Estimates, from a fitted model

For each compound: ML-estimated fundamental band gap [eV]; ML-estimated isotropic shear modulus [gigapascals]; ML-estimated total thermal conductivity [W/m·K]
Se0.03Si0.97O2 8.0, 43.8, 5.2
Li2Pd(SO4)2 2.6, 17.7, 3.68
Ba2ScGaS5 2.9, 27.9, 1.14
AlTlSb2 0.51, 22.7, 3.00
Li2Ge0.75Si0.25O3 6.2, 45.1, 5.1
K2HgSe2O6 3.8, 16.1, 1.03
Ba2MnSi2Te6O [P-421m] 1.8, 13.9, 0.80
Dy0.03Pr0.97TaO4 4.4, 71, 2.22
Ca3CeSiNiO4 1.0, 53, 2.07
Na2Al2SiSe6 3.3, 11.9, 0.97
K9C3N4 3.1, 8.2, 1.88
NaCd2GaSe4 2.2, 13.0, 1.74
InSbSe3S 1.5, 12.7, 0.90
Ag2Te0.95Au0.05 0.40, 12.9, 0.282
Na4PbCl6 4.3, 10.4, 0.73
Lu0.59Tb0.41VO4 3.6, 53, 6.5
SrNbS2N 1.3, 44.0, 2.03
CaNbPO2 1.1, 60, 3.54
YbV1.6Nb0.4BiO8 2.8, 45.8, 2.07
KV4Na11O16 3.7, 22.6, 1.97
Yb0.9Ho0.1O 0.30, 69, 2.33
BiAl3(RhO3)4 1.8, 95, 5.1
CuCl0.5Br1.5 1.7, 7.3, 1.50
AsS0.75O0.25 2.2, 8.7, 1.28
CaZnGe2S6 2.9, 21.7, 1.27
CrS2.5O0.5 1.3, 32.8, 3.40
LiCrCO3F [P-6m2] 3.3, 39.4, 2.91
Nd4(TiSe4)3 0.54, 32.9, 0.69
GaCr2CuSe4 1.2, 23.6, 2.25
Cs9Pb3MoCl5O11 3.4, 7.9, 0.55
CsRb2As 0.9, 6.2, 0.52
La3GeCuO7 3.0, 47.5, 1.80